ML estimates for possibly hypothetical materials (not first-principles results)

[ML-r2SCAN] Ba6Si2S5O5 (No. 5): predicted bandgap volume deformation potential αV = -0.09 eV
[ML-r2SCAN] Li2Gd(SO4)F3 (Cmce): predicted bandgap volume deformation potential αV = -4.61 eV
[ML-r2SCAN+rVV10] Ba3In2Te6 (No. 15): predicted bandgap volume deformation potential αV = 2.08 eV
[ML-r2SCAN+rVV10] RbYTe4 (P4/nbm): predicted bandgap volume deformation potential αV = 0.83 eV